# Output of a DFT surrogate for possibly hypothetical materials (not simulated directly)

Formula & Method & Remark & Young's modulus [GPa] \\
\hline
Mo-Sr-Ni-Co metallic glass (13 at.% Sr, 13 at.% Ni and 8 at.% Co, balance Mo) & ML-r2SCAN & a learned potential made the glass; the modulus is about 15% above a fully relaxed glass's & 89 \\
amorphous boron hafnium aluminum oxide (B₀.₅₂Hf₀.₃₄Al₀.₁₄O₁.₆₇) & ML-r²SCAN+rVV10 & a learned potential made the glass & 90 \\